Estimates, from a fitted model

For each compound: ML-estimated formation enthalpy [eV atom⁻¹]; ML-estimated Debye θ [K]; ML-estimated modulus of elasticity [gigapascals]; ML-estimated atomic volume Ω [Å^3]; ML-estimated melting temperature [K]
Ni2H26Cl4O13 is -1.0, 372, 32, 9.59, 544
Ga4S5 is -1.0, 281, 56, 21.9, 1246
Fe2MgS4 is -0.8, 337, 65, 19.15, 1287
BiNaH4 is 0.02, 189, 21, 15.57, 462
DyCu6.59Ga5.41 is -0.28, 347, 150, 14.47, 1154
AgSnSN is -0.06, 230, 67, 18.75, 1082
Pm-3n C3Pb is 0.8, 336, 160, 13.51, 1223
Cr23O6 is -0.58, 502, 240, 11.31, 1764